Estimates, from a fitted model

# ML-estimated average atomic volume [Å³]
H₈MoN₃O₃F₃ is 9.77
Cl₂Xe is 34.6
Te₃C₄Br₃N₅ is 22.8
HReO₄ [P1̄] is 13.36
Li₃ScBi₂O₆ is 12.71
K₁.₄Na₀.₆LiV₅H₁₈O₂₃ is 10.54
AsC2H6NO5V is 9.81
Sr₄CrO₇ is 15.40
NOTe2Y3 is 22.9
AlIrO₄ is 9.75
SrNdNb2VO4 is 14.18
K2ScNi2I3Br6 is 31.5
Tb₂P₄O₁₃ is 13.34
TeAsHg₅ is 26.5
MnAs₄ is 18.62
SeAsI₃F₆ is 23.3